Estimated by a model fitted to DFT

Formula; Functional; Remark; Work of separation (WoS) [J m-2]
cubic Cu3Au(111) with a hexagonal ZrNi3(0001) overlayer; ML-predicted r²SCAN+rVV10; -; 3.9
Fm-3m Rh(111) on P63/mmc Ti(0001); ML-predicted r²SCAN+rVV10; -; 6.19
P4/nmm CuMnAs(001) on Fm-3m SrS(100); ML-predicted r²SCAN+rVV10; this method failed a lab check: work of separation; 0.97
InSe(0001) [P6_3/mmc] with a rhombohedral NaErS2(10-11) overlayer; ML-predicted r²SCAN+rVV10; -; 0.26